Estimates for ideal, clean interfaces

At the surrogate r2SCAN+rVV10 level, Cmcm NiB(010)/P-6m2 WC(10-10) shows a work of separation per unit area of 3.15 J m⁻². According to surrogate r2SCAN+rVV10, a Be(0001) coating on Ga-ended 211 MAX-type Ti2GaC(0001) (remark: this method has passed no lab check, and failed one on pairs that react) has an interface separation energy of 2.47 J m⁻².